Rough figures, taken from calculations and perturbed at random

Within approximate HSE06, zirconium substituting for lanthanum paired with a missing oxygen atom in hexagonal La2O3 is found to have a ε(+1/-2) − E_V of 4.73 eV. Within approximate HSE06, an extra, interstitial F atom beside a C interstitial in 4H-SiC (remark: the host may rearrange around C_i–F_i(0)) is found to have a 0/-1 thermodynamic level (from VBM) of 3.19 eV. Within approximate HSE06, As at a N site paired with a Ca_Ga substitution in wurtzite GaN (remark: As_N–Ca_Ga can rearrange into a lower defect) is found to have a +1/0 charge-state transition energy above the VBM of 0.63 eV. The N_O-Ti_Zr complex in monoclinic ZrO2 was studied in approximate HSE06, where its transition level for +3/+2 relative to the VBM equals 1.62 eV.